(010)-oriented AgPS surface (Pnma, No. 62), from the bulk band edges by ML-HSE06 hybrid DFT => valence band maximum below the vacuum level 5.45 eV
SrGa2O4 (Pmmn), (201) surface, from the bulk band edges by ML-r²SCAN+U => valence band maximum below the vacuum level 6.15 eV
Sr3Ga2As4 (C2/c), (101) surface, from the bulk band edges by ML-HSE06 hybrid DFT => valence band maximum below the vacuum level 3.72 eV
(211)-oriented magnesium scandium selenide surface (Fd-3m, No. 227), from the bulk band edges by ML-HSE06 hybrid DFT => valence band maximum below the vacuum level 6.37 eV
MgZn4Te5 (I-4m2), (100) surface, from the bulk band edges by ML-r²SCAN+rVV10 => valence band maximum below the vacuum level 5.52 eV
Ge4As2S7 (R-3m), (0001) surface, from the bulk band edges by ML-r²SCAN+rVV10 => valence band maximum below the vacuum level 5.13 eV
(101)-oriented K6NpSnSCl10 surface (P4/mnc, No. 128), from the bulk band edges by ML-r²SCAN+rVV10 => valence band maximum below the vacuum level 4.98 eV
(11-1)-oriented PbTi9O20 surface (C2/m, No. 12), from the bulk band edges by ML-r2SCAN meta-GGA => valence band maximum below the vacuum level 7.50 eV